Approximate values from a learned model for known or invented materials (not calculations)

crystal	symmetry	method	Drude plasma energy ħΩ_p [eV]
Mn3AlFe8	P3m1	ML-r2SCAN	3.14
Ta4Mn2Nb2Co3Cu4	R-3m	ML-r2SCAN	2.03